According to ML-r²SCAN+rVV10, Bi<sub>2</sub>O<sub>2</sub>Se(101) on Sc<sub>2</sub>O<sub>3</sub>(110) (remark: this method failed a lab check) has an ideal work of separation of 0.94 J m⁻².
According to ML-r²SCAN+rVV10, TbZn(110) on AlSb(100), coincidence cell 2 (remark: this method failed a lab check) has an ideal work of separation of 1.88 J m⁻².